formula, method, interfacial energy σ [J m⁻²]
SiGe (001) with a TaPd3 overlayer, ML-r2SCAN, 0.2
YCu2 on AlGaN2(10-10), ML-r2SCAN, 0.1
"V3Pd on Si(001), with segregated Ga", ML-r2SCAN, 0.4
Sc3CoC4 on Ge(001), ML-r2SCAN, 0.1
β-Ga2O3 (100) with a nickel germanide overlayer, ML-r2SCAN, 1.8
AlGaAs2 (110) with a dimolybdenum carbide overlayer, ML-r2SCAN, 1.7
diamond (111) with a ZrNi overlayer, ML-r2SCAN, 2.7
InGaP2 (110) with a dizirconium silicide overlayer, ML-r2SCAN, 0.0
PdSn4 on Ge(110), ML-r2SCAN, 0.6
NbPt2 on c-BN(110), ML-r2SCAN, 4.0
β-Ga2O3 (010) with an erbium monosilicide overlayer, ML-r2SCAN, -2.0
F-terminated diamond (110) with a tantalum digermanide overlayer, ML-r2SCAN, -3.0